Calculated results with some random noise added

compound; symmetry; case; theory; remark; result
α-Al2O3; R-3c; Cl on O's site next to Zr on Al's site; approximate HSE; -; (+/0) CTL above the VBM 6.46 eV
monoclinic HfO2; P21/c; N on O's site next to N on O's site; approximate HSE; -; (3+/2+) CTL above the VBM 2.21 eV
rhombohedral perovskite LaAlO3; -; substitutional nitrogen on the oxygen site neighboring a lanthanum monovacancy; approximate HSE; -; (3-/4-) CTL above the VBM 2.66 eV
wurtzite ZnO; P6_3mc; substitutional silver on the zinc site neighboring substitutional sulfur on the oxygen site; approximate HSE; -; (3+/0) CTL above the VBM 0.32 eV
diamond (C); -; aluminum substitutional neighboring a boron substitutional; approximate HSE; -; (0/-) CTL above the VBM 1.95 eV
wurtzite GaN; P63mc; As on N's site next to P on N's site; approximate HSE; -; (2+/+) CTL above the VBM 0.78 eV
β-Ga2O3; C2/m; S on O's site next to interstitial Li; approximate HSE; -; (3+/+) CTL above the VBM 1.2 eV
4H-SiC; P63mc; B on Si's site next to Mg on Si's site; approximate HSE; B_Si–Mg_Si can rearrange into a lower defect; (+/0) CTL above the VBM 0.23 eV
beta-Si3N4; -; substitutional carbon on the nitrogen site neighboring substitutional oxygen on the nitrogen site; approximate HSE; "C_N–O_N(-1) has rearranged away from the named sites; the host may rearrange around C_N–O_N(-1)"; (0/-) CTL above the VBM 4.76 eV
HfZrO4; Pc; Ga on Hf's site next to interstitial H, an ordered alloy; approximate HSE; -; (+/0) CTL above the VBM 0.36 eV
rutile TiO2; P4_2/mnm; oxygen–titanium divacancy; approximate HSE; "sensitive to the host's soft mode; the host may rearrange around v_O–v_Ti(+2); a lower state of v_O–v_Ti(+2) may be missing; the host may rearrange around v_O–v_Ti(+1)"; (2+/+) CTL above the VBM 0.19 eV
zinc-blende SiGe; F-43m; vacancy of Ge next to interstitial F, an ordered alloy; approximate HSE; "v_Ge–F_i(+1) can rearrange into a lower defect; v_Ge–F_i can rearrange into a lower defect"; (+/-) CTL above the VBM -0.09 eV
cubic In2O3; -; oxygen divacancy; approximate HSE; -; (4+/2+) CTL above the VBM 1.33 eV
ZrSiO4; I4_1/amd; substitutional lanthanum on the zirconium site neighboring an interstitial hydrogen atom; approximate HSE; -; (0/2-) CTL above the VBM 5.24 eV